Surrogate-model predictions

a ScPd3 (100)/molybdenum disilicide (001) stack was studied in estimated r²SCAN+rVV10, where its ideal work of separation equals 3.98 J m⁻².

Fm-3m Rh(100) on P63/mmc Mo2GaC(10-10) was studied in estimated r²SCAN+rVV10, where its ideal work of separation equals 3.4 J m⁻².

a molybdenum diselenide (0001)/barium magnesium niobate (10-12) stack was studied in estimated r²SCAN+rVV10, where its ideal work of separation equals 0.39 J m⁻².

a NbIr (101)/ScPdSb (110) stack was studied in estimated r²SCAN+rVV10 (remark: this method failed a lab check: work of separation), where its ideal work of separation equals 2.86 J m⁻².

Within estimated r²SCAN+rVV10, a copper antimony disulfide (001)/BaCu4S3 (011) stack is found to have an ideal work of separation of 0.71 J m⁻².

P-3m1 HfTe2(0001) on P-421m BaS3(101) was studied in estimated r²SCAN+rVV10 (remark: this method failed a lab check: work of separation), where its ideal work of separation equals 0.32 J m⁻².

Within estimated r²SCAN+rVV10, C2/c GdNbO4(010) on P42/nmc HfO2(100) is found to have an ideal work of separation of 1.61 J m⁻².

a lanthanum copper oxyselenide (101)/BiCuS2 (001) stack was studied in estimated r²SCAN+rVV10, where its ideal work of separation equals 0.7 J m⁻².

Fdd2 PdF4(110) on R-3 La4Ti3O12(0001) was studied in estimated r²SCAN+rVV10, where its ideal work of separation equals 1.41 J m⁻².

an antimony selenide (100)/lanthanum scandate (001) stack was studied in estimated r²SCAN+rVV10, where its ideal work of separation equals 0.61 J m⁻².

Within estimated r²SCAN+rVV10, a calcium (111)/indium monoselenide (0001) [P6_3/mmc] stack (remark: this method failed a lab check: work of separation) is found to have an ideal work of separation of 1.82 J m⁻².

Within estimated r²SCAN+rVV10, P63/mcm Y5Ge3(10-10) on P4/mmm CuAu(110) is found to have an ideal work of separation of 2.89 J m⁻².

Within estimated r²SCAN+rVV10, a barium peroxide (001)/zinc cyanamide (110) stack is found to have an ideal work of separation of 0.51 J m⁻².

Within estimated r²SCAN+rVV10, P63/mmc V2AlC(0001) on I-43m Pd16S7(110) is found to have an ideal work of separation of 4.41 J m⁻².

a diiron boride (001)/RuAl2 (101) stack was studied in estimated r²SCAN+rVV10 (remark: this method failed a lab check: work of separation), where its ideal work of separation equals 4.22 J m⁻².

a tantalum diboride (10-11)/iron monoboride (210) stack was studied in estimated r²SCAN+rVV10, where its ideal work of separation equals 3.03 J m⁻².

a PdCoO2 (0001)/KErTe2 (10-14) stack was studied in estimated r²SCAN+rVV10 (remark: this method failed a lab check: work of separation), where its ideal work of separation equals 2.26 J m⁻².

Within estimated r²SCAN+rVV10, a PdGa (111)/CoGa (110) stack is found to have an ideal work of separation of 2.75 J m⁻².

a zirconium carbide (100)/Mo2GaC (10-12) stack was studied in estimated r²SCAN+rVV10, where its ideal work of separation equals 2.02 J m⁻².

Within estimated r²SCAN+rVV10, an iron (110)/cobalt monoboride (001) stack is found to have an ideal work of separation of 4.5 J m⁻².

a sodium lutetium sulfide (0001)/hafnium diselenide (0001) stack was studied in estimated r²SCAN+rVV10, where its ideal work of separation equals 0.41 J m⁻².

Within estimated r²SCAN+rVV10, Cmcm SrSn(111) on P-3m1 Co2AlSi2(0001) is found to have an ideal work of separation of 1.72 J m⁻².

Ir(111) on N-ended Ta2N(11−21) (ε-Fe2N structure) was studied in estimated r²SCAN+rVV10 (remark: this method has passed no lab check, and failed one on pairs that react), where its ideal work of separation equals 3.35 J m⁻².

C2/m NbAs2(20-1) on Pnnm RuSb2(101) was studied in estimated r²SCAN+rVV10 (remark: this method failed a lab check: work of separation), where its ideal work of separation equals 1.82 J m⁻².